{"compound": "Pbam Ru5Si3(010) on P21 HfZrO4(001) [ferroelectric hafnia (100)]", "method": "ML-r2SCAN+rVV10", "interface dipole [eV]": 0.04}
{"compound": "cubic Rb2S(111) with a cubic NaBr(100) overlayer, lattice match 2", "method": "ML-r2SCAN+rVV10", "interface dipole [eV]": 0.99}
{"compound": "monoclinic TaON(100) with a cubic V3Sb(100) overlayer", "method": "ML-r2SCAN+rVV10", "interface dipole [eV]": -1.58}
{"compound": "cubic PtP2(100) with a tetragonal BaHCl(001) overlayer", "method": "ML-r2SCAN+rVV10", "interface dipole [eV]": -0.38}
{"compound": "orthorhombic Sr2GeSe4(010) with an orthorhombic CsS(101) overlayer", "method": "ML-r2SCAN+rVV10", "interface dipole [eV]": -1.41}
{"compound": "rhombohedral RbHoSe2(11-20) with a rhombohedral Y2C(0001) overlayer, lattice match 2", "method": "ML-r2SCAN+rVV10", "interface dipole [eV]": 1.64}
{"compound": "trigonal Pd3P2S8(0001) with a HfO2(100) [Pca21] overlayer", "method": "ML-r2SCAN+rVV10", "interface dipole [eV]": 0.69}
{"compound": "orthorhombic CuSbS2(001) with a hexagonal Pt2Si3(0001) overlayer", "method": "ML-r2SCAN+rVV10", "interface dipole [eV]": -0.23}
{"compound": "cubic CdF2(110) with a cubic Ca(111) overlayer, lattice match 2", "method": "ML-r2SCAN+rVV10", "interface dipole [eV]": -0.52}
{"compound": "orthorhombic ZnAs(100) with a tetragonal TeO2(100) overlayer", "method": "ML-r2SCAN+rVV10", "interface dipole [eV]": -0.82}
{"compound": "cubic K2O(111) with a tetragonal TaNi2(110) overlayer", "method": "ML-r2SCAN+rVV10", "interface dipole [eV]": 2.70}
{"compound": "cubic BP(110) with a cubic FeRh(110) overlayer", "method": "ML-r2SCAN+rVV10", "interface dipole [eV]": -0.43}
{"compound": "I4/mmm CaO2(001) on Pnma LaAsTe(001), fit 2", "method": "ML-r2SCAN+rVV10", "interface dipole [eV]": 0.01}
{"compound": "Fm-3m BaSe(100) on F-43m AlAs(111)A", "method": "ML-r2SCAN+rVV10", "interface dipole [eV]": -1.61}
{"compound": "Pnma Ni2Ge(101) on P42/nmc ZrO2(001), fit 2", "method": "ML-r2SCAN+rVV10", "interface dipole [eV]": 0.38}
{"compound": "Fm-3m VH2(111) on F-43m CdSe(111)A", "method": "ML-r2SCAN+rVV10", "interface dipole [eV]": -0.04}
{"compound": "cubic InSb(100) with a cubic LaBi(100) overlayer", "method": "ML-r2SCAN+rVV10", "interface dipole [eV]": -0.50}
{"compound": "orthorhombic MgB4(100) with an orthorhombic PbO(100) overlayer", "method": "ML-r2SCAN+rVV10", "interface dipole [eV]": -0.55}
{"compound": "tetragonal ThOTe(001) with a rhombohedral AlF3(01-12) overlayer", "method": "ML-r2SCAN+rVV10", "interface dipole [eV]": 0.27}
{"compound": "P-3m1 SrZn2P2(0001) on R-3m Ac2Te2Se(0001)", "method": "ML-r2SCAN+rVV10", "interface dipole [eV]": 0.36}
{"compound": "cubic GaAs(110) with an orthorhombic Pd2B(101) overlayer", "method": "ML-r2SCAN+rVV10", "interface dipole [eV]": 0.54}
{"compound": "trigonal CaMg2N2(0001) with a cubic Si(110) overlayer", "method": "ML-r2SCAN+rVV10", "interface dipole [eV]": 2.12}
{"compound": "P63mc InN(11-20) on Ia-3 Pr2O3(100)", "method": "ML-r2SCAN+rVV10", "interface dipole [eV]": 1.47}
{"compound": "orthorhombic YF3(101) with a hexagonal MoC(10-10) overlayer", "method": "ML-r2SCAN+rVV10", "interface dipole [eV]": 0.08}